SrSnO3/CaSnO3, coherently strained to (001)-oriented BiAl0.25Sc0.75O3; an ML model of a dielectric-dependent hybrid+SOC (remark: this method failed a lab check); CBM of CaSnO3 relative to SrSnO3: 0.3 eV
β-AlGa0.75In0.25O3/β-In2O3, coherently strained to (−201)-oriented β-Al1.25In0.5Ga0.25O3; an ML model of a dielectric-dependent hybrid+SOC (remark: this method failed a lab check); CBM of β-In2O3 relative to β-AlIn0.25Ga0.75O3: -1.5 eV
PbSnO3/LaAlO3, coherently strained to (001)-oriented KTaO3; an ML model of a dielectric-dependent hybrid+SOC (remark: this method failed a lab check); CBM of LaAlO3 relative to PbSnO3: 1.6 eV
β-Ga2O3/β-AlGaO3, coherently strained to (001)-oriented β-Al1.5In0.5O3; an ML model of a dielectric-dependent hybrid+SOC (remark: this method failed a lab check); CBM of β-AlGaO3 relative to β-Ga2O3: 0.9 eV
KSb0.75Ta0.25O3/NaNbO3, coherently strained to (001)-oriented KTa0.25Sb0.75O3; an ML model of a dielectric-dependent hybrid+SOC (remark: this method failed a lab check); CBM of NaNbO3 relative to KTa0.25Sb0.75O3: 0.5 eV
PbTiO3/PbHfO3, coherently strained to (001)-oriented PbSnO3; an ML model of a dielectric-dependent hybrid+SOC (remark: this method failed a lab check); CBM of PbHfO3 relative to PbTiO3: 0.9 eV
BaGe0.5Sn0.5O3/SrTi0.5Hf0.5O3, coherently strained to (001)-oriented Ba0.5Pb0.5ZrO3; an ML model of a dielectric-dependent hybrid+SOC (remark: this method failed a lab check); CBM of SrHf0.5Ti0.5O3 relative to BaSn0.5Ge0.5O3: 2.7 eV
Sr0.5Ba0.5HfO3/KTaO3, coherently strained to (001)-oriented LaInO3; an ML model of a dielectric-dependent hybrid+SOC (remark: this method failed a lab check); CBM of KTaO3 relative to Ba0.5Sr0.5HfO3: -2.1 eV